Estimates from a network trained on simulations for possibly hypothetical materials (not first-principles results):

When Ti5Al3N [P6_3/mcm] is calculated with ML-PBEsol, the rigidity modulus is 90 GPa.
We ran ML-r2SCAN+rVV10 on ordered SrTe0.5S0.5 [P4/mmm] and found that its predicted bandgap energy is 2.16 eV.
We ran ML-r2SCAN+rVV10 on the Sn_Ti + Ti_Sn antisite pair in TiSnO3 [R-3] (charge: 0) and found that its ΔE for site exchange of a nearby atom pair is 3.56 eV.
When Y4Bi2TeSe [P2/m] is calculated with ML-r2SCAN+rVV10, the plasma frequency is 3.76 eV.
We ran ML-r2SCAN on a (110)-oriented HfNb2Si surface [Cmcm] and found that its WF is 3.73 eV.
When In0.5Al0.0625Ga0.4375As/In0.875Ga0.125As on InP(001) is calculated with ML-HSE06 + SOC (remark: this method failed a lab check), the barrier height for holes going from the first layer to the second layer is -0.14 eV.
We ran ML-r2SCAN+rVV10 with HSE06 band edges on MgWO4 (−111) covered by CoAl (110) and found that its n-type barrier height is 0.79 eV.
We ran ML-r2SCAN with HSE06 band edges on Lu3Si5 on top of 3C-SiC (001) (remark: this method failed a lab check) and found that its n-type barrier height is 0.17 eV.
When bilayer AgBiAs2Se6 is calculated with ML-r2SCAN+rVV10 (remark: this method failed a lab check), the separation work is 0.292 J m⁻².
We ran ML-r2SCAN+rVV10 on AgMg(110) on SiC(11−20) (4H structure) (remark: this method failed a lab check) and found that its work of interfacial separation per unit area is 2.03 J m⁻².
We ran ML-r2SCAN+rVV10 on a-SiZrCaOxNy (Si:Zr:Ca = 92:4:4, O:N = 86:14) (remark: a learned potential made the glass) and found that its modulus of elasticity in tension is 86 GPa.
We ran ML-r2SCAN on Sr3C3Te [P-6m2] (T/K = 300) and found that its isotopically pure lattice thermal conductivity is 1.74 W/mK.
When the InAs/a-Lu2O3 interface is calculated with ML-r2SCAN with hybrid band edges (remark: a learned potential made the glass; this method failed a lab check), the barrier height for electrons going from the semiconductor to the insulator is 3.09 eV.
When Mg replacing Cu (MgCu) in CuGaO2 [R-3m] (under the most favorable growth conditions for the defect) is calculated with ML-r2SCAN with HSE06 band edges (remark: further charges may be stable), the energy of defect formation with the Fermi level at the gap centre is 2.52 eV.
We ran ML-r2SCAN on a dilute Zr solute in Ta [Im-3m] and found that its E_sol relative to the pure solute element is 0.67 eV.
We ran ML-r2SCAN with HSE06 band edges on ScNi2 on Si(001) (remark: this method failed a lab check) and found that its n-type barrier height is 0.31 eV.
When the (010) surface of Lu2NiO4 [Cccm] is calculated with ML-r2SCAN+U+rVV10, the surface formation energy is 1.43 J m⁻².
When Cu at infinite dilution in Zn [P6_3/mmc] is calculated with ML-r2SCAN, the E_sol relative to the pure solute element is 0.15 eV.
We ran ML-r2SCAN with HSE06 band edges on N replacing Te (NTe) in W7Te2S12 [Cm] (under the most favorable growth conditions for the defect) (remark: further charges may be stable) and found that its energy of defect formation with the Fermi level at the gap centre is 0.78 eV.
When CdCl2 (0001) (R-3m)/Sr3BiN (100) (Pm-3m) is calculated with ML-r2SCAN+rVV10 with HSE06 band edges, the barrier height for holes going from the film to the substrate is -4.79 eV.
We ran ML-r2SCAN+rVV10 on Zr-terminated SrZrO3 (101) covered by Ca (001) (remark: this method failed a lab check) and found that its work of interfacial separation per unit area is 1.33 J m⁻².
We ran ML-r2SCAN on ScCo6Ga6 [P4/nmm] and found that its plasma frequency is 2.77 eV.
We ran ML-HSE06 on MgV2O6 [P2_1/c] and found that its predicted bandgap energy is 3.33 eV.
We ran ML-HSE06 on the (106) surface of ZnSnP2 [I-42d] (from the bulk band edges) and found that its E_vac − E_VBM is 5.49 eV.
We ran ML-r2SCAN+D4 on ZnAlSbS [R3m] and found that its incompressibility is 61 GPa.
We ran ML-HSE06 on ordered In0.125Ga0.875Au [F-43m] and found that its predicted bandgap energy is 0.00 eV.
We ran ML-HSE06 + SOC on the interface of GaN with In0.3125Al0.1875Ga0.5N, pseudomorphic on Mg0.0625Zn0.9375O(0001) (remark: this method failed a lab check) and found that its barrier height for holes going from the first layer to the second layer is -0.11 eV.
When F-43m ZnSe(110) on P4/mmm TiAlN2(001) [rock salt (100)] is calculated with ML-r2SCAN+rVV10 (remark: this method failed a lab check), the interface separation energy is 1.03 J m⁻².
We ran ML-r2SCAN+rVV10 on MnSnSe3 [P2_1/m] and found that its incompressibility is 36.4 GPa.
When ordered CsBr0.8Cl0.2 [Immm] is calculated with ML-r2SCAN+rVV10, the hole effective mass is 3.3 m_e.
We ran ML-r2SCAN+U+rVV10 on AgCa2F12 [P-1] and found that its rigidity modulus is 13.2 GPa.
When a-Ge0.26As0.14Sb0.36Te0.24 is calculated with ML-r2SCAN with HSE06's shift (remark: a learned potential made the glass; this method failed a lab check), the predicted Tauc band gap is 0.28 eV.